Machine-learning estimates for known or invented materials.

Formula & Symmetry & Case & Functional & Remark & Transition level above valence band (+1/0) [eV] \\
\hline
C$_{15}$H$_{17}$N$_{3}$O$_{2}$ & P2$_{1}$ & O vacancy & ML-r2SCAN+rVV10 with HSE06 band edges & further charges may be stable & 0.6 \\
kolbeckite (ScPO$_{4}$·2H$_{2}$O) & - & S incorporated on the P sublattice & ML-HSE06 & further charges may be stable & 4.6 \\
Fe$_{2}$Si$_{2}$S$_{2}$O$_{5}$ & P2$_{1}$/c & S vacancy & ML-HSE06 & further charges may be stable & 1.3 \\
SiSeS & P2$_{1}$/c & Cl incorporated on the S sublattice & ML-r2SCAN+rVV10 with HSE06 band edges & further charges may be stable & 2.0 \\
ordered Hg$_{0.75}$Zn$_{0.25}$S & P-43m & Ca incorporated on the Hg sublattice & ML-r2SCAN+rVV10 with HSE06 band edges & further charges may be stable & 0.0 \\
MgGa$_{2}$O$_{4}$ & Imma & F incorporated on the O sublattice & ML-r2SCAN with HSE06 band edges & further charges may be stable & 4.5 \\
intermetallic Ti2Ni2AlBi & #122 & vanadium incorporated on the bismuth sublattice & ML-HSE06 & further charges may be stable & 0.0 \\
SrSe & Fm-3m & Se vacancy & ML-r2SCAN+rVV10 with HSE06 band edges & further charges may be stable & 2.5 \\
Al$_{2}$Te$_{3}$ & Cc & Te antisite on the Al site & ML-DD-RSH-CAM & further charges may be stable & 0.4 \\
ordered CdTe$_{0.75}$S$_{0.25}$ & Pmn2$_{1}$ & Cd self-interstitial & ML-r2SCAN+rVV10 with HSE06 band edges & further charges may be stable & 1.4 \\
Ge(SO3)2 & P21/c & N on O's site & ML-HSE06 & further charges may be stable & 1.5 \\
2H delafossite AgAlO$_{2}$ & - & Si incorporated on the O sublattice & ML-r2SCAN with HSE06 band edges & further charges may be stable & 1.4 \\
Ca2SnSe4 & Pnma & Sn on Se's site & ML-HSE06 & further charges may be stable & 1.6 \\
Cu$_{3}$ZrTeI$_{5}$ & P3$_{1}$ & I vacancy & ML-DD-RSH-CAM & further charges may be stable & 1.4 \\
Sr2GaGeN & P21/m & Zn on Ga's site & ML-DD-RSH-CAM & further charges may be stable & 0.0 \\
GaTaO$_{4}$ & P2/c & W incorporated on the Ta sublattice & ML-DD-RSH-CAM & further charges may be stable & 4.2 \\
Sn$_{3}$S$_{2}$Se$_{4}$ & P-6m2 & Sn vacancy & ML-HSE06 & further charges may be stable & 0.5 \\
TlTaS$_{3}$ & Pnma & Ag incorporated on the Tl sublattice & ML-HSE06 & further charges may be stable & 0.2 \\
Cu$_{2}$MgSiSe$_{3}$S & Cm & P incorporated on the Si sublattice & ML-HSE06 & further charges may be stable & 1.3 \\
Li$_{8}$Mn$_{3}$Ti$_{4}$O$_{15}$ & Cmc2$_{1}$ & O self-interstitial & ML-r2SCAN with HSE06 band edges & further charges may be stable & 0.7 \\
Ba$_{2}$CaO$_{3}$ & Immm & F incorporated on the O sublattice & ML-HSE06 & further charges may be stable & 3.5 \\
Ti$_{2}$Ta$_{2}$O$_{9}$ & I4$_{1}$/amd & O vacancy & ML-r2SCAN with HSE06 band edges & further charges may be stable & 3.6 \\
Mg$_{3}$Al$_{2}$InP$_{15}$ & R-3m & Pm incorporated on the P sublattice & ML-HSE06 & further charges may be stable; 4f levels left out & 0.7 \\
LiV$_{3}$O$_{8}$ & P2$_{1}$/m & Zn incorporated on the Li sublattice & ML-r2SCAN+rVV10 with HSE06 band edges & further charges may be stable & 2.6 \\